Compound & Space group & System & Theory & Remark & Result \\
\hline
MnNd2BaO5 & Pnma & - & ML-r2SCAN+U & - & bulk modulus 120 GPa \\
AgCuZnGeSe4 & C2/m & - & ML-HSE06 & - & ε∞ 8.3 \\
ZnAl2O4(110) (Fd-3m) with a GdAlO3(100) (Pnma) overlayer & - & - & ML-r2SCAN+rVV10 with HSE06 band edges & 4f levels left out & VBO (GdAlO3 − ZnAl2O4) -0.36 eV \\
BaGeF6 & R-3m & O on F's site & ML-r2SCAN with HSE06 band edges & further charges may be stable & (0/1−) CTL above the VBM 4.28 eV \\
AlGaAs2(100) (P-4m2) [zincblende (110)] with a Cu2ZnGeS4(001) (I-42m) overlayer & - & - & ML-r2SCAN+rVV10 with HSE06 band edges & - & VBO (Cu2ZnGeS4 − AlGaAs2) 0.22 eV \\
Be2Ba3O5 & C2/m & - & ML-r2SCAN+U & - & G 36.5 GPa \\
crystalline HfW on amorphous HfSiO4 with 7 O/nm² between them & - & - & ML-r2SCAN & a learned potential made the glass & unrelaxed Wad 2.08 J/m^2 \\
Dy2O3(110) (Ia-3) contacted by Ti3AlC(100) (Pm-3m) & - & - & ML-r2SCAN+rVV10 with HSE06 band edges & this method failed a lab check; 4f levels left out & Schottky barrier Φn 1.23 eV \\
Sn2Cu4Ge3Te8Se2 & I-42m & point defect Va_Cu & ML-HSE06 & further charges may be stable & (0/1−) CTL above the VBM 0.02 eV \\
monolayer arsenene on Pb(111) & - & - & ML-r2SCAN+rVV10 with HSE06 band edges & this method failed a lab check & Schottky barrier Φn 0.59 eV \\
crystalline Ir3Pt on amorphous Al2O3 & - & - & ML-r2SCAN & a learned potential made the glass & unrelaxed Wad 1.22 J/m^2 \\
c-BN(001)/Cr3Si interface & - & - & ML-r2SCAN & - & specific interfacial energy 4.44 J/m^2 \\
PtCoGe2 & P21/m & Ge_Pt–Pt_Ge double antisite, charge: 0 & ML-r2SCAN & - & ΔE for site exchange of a nearby atom pair 2.22 eV \\
lead pyroarsenate & C2/m & - & ML-r2SCAN & - & static relative permittivity 20.0 \\
Cu2BiO4(21-30) surface & P3221 & - & ML-r2SCAN & - & electron work function 5.43 eV \\
junction between MgSSe (43.75% Se) and In0.1875Al0.8125As0.8125Sb0.1875 on InP(001) & - & - & ML-HSE06 + SOC & this method failed a lab check & CBO (In0.1875Al0.8125As0.8125Sb0.1875 − MgS0.5625Se0.4375) -0.07 eV \\
C15H11ClN2O3 & I4/mmm & - & ML-r2SCAN & - & ε∞ 3.04 \\
amorphous Si29Ga18Se53 & - & - & ML-r2SCAN+D3 & a learned potential made the glass & predicted bandgap without tail states 1.93 eV \\
a-Si-N-O (30 at.% N and 9 at.% O, balance Si, ρ = 2.454 g/cm³) & - & - & ML-r2SCAN+rVV10 & a learned potential made the glass & Young's modulus (Y) 143 GPa \\
Ta4Sr5O15 & P-3c1 & - & ML-r2SCANh & - & ε∞ 4.04 \\
2L-VOBr2 & - & - & ML-r2SCAN+rVV10 & this method failed a lab check & separation work 0.235 J/m^2 \\
Sn2Cu6Ga2ZnBa8 & P1 & - & ML-r2SCAN & - & ΔEf -0.28 eV/atom \\
Ga2ZnSiAs4 & I-42m & point defect Al_Si & ML-r2SCAN with HSE06 band edges & further charges may be stable & (0/1−) CTL above the VBM 0.01 eV \\
dirubidium acetylide(101) surface & Pnma & from the bulk band edges & ML-r2SCAN & - & valence band maximum below the vacuum level 3.53 eV \\